Estimated by a model fitted to DFT

formula; method; remark; work of interfacial separation [J/m²]
MnBi (101̄0) [P6₃/mmc]/Rh (111) [Fm3̄m]; ML-estimated r2SCAN+rVV10; -; 2.9
Pnma LaGaO3(001) on Fddd Sc2Se3(001); ML-estimated r2SCAN+rVV10; -; 1.4
PbS (100) [Fm3̄m]/SiC (110) [F4̄3m]; ML-estimated r2SCAN+rVV10; -; 1.1
MoP (101̄1) [P6̄m2]/CaMg₂N₂ (0001) [P3̄m1]; ML-estimated r2SCAN+rVV10; this method failed a lab check: work of separation; 2
LaFeO₃ (100) [Pnma]/Ag₂ZnSnS₄ (001) [I4̄2m]; ML-estimated r2SCAN+rVV10; -; 0.7
WN (0001) [P6̄m2]/BaMg₂Sb₂ (0001) [P3̄m1]; ML-estimated r2SCAN+rVV10; this method failed a lab check: work of separation; 2.4
SrCl₂ (110) [Fm3̄m]/SrZrO₃ (110) [Pm3̄m]; ML-estimated r2SCAN+rVV10; -; 0.8
RuAl (111) [Pm3̄m]/Pt (100) [Fm3̄m]; ML-estimated r2SCAN+rVV10; -; 4.9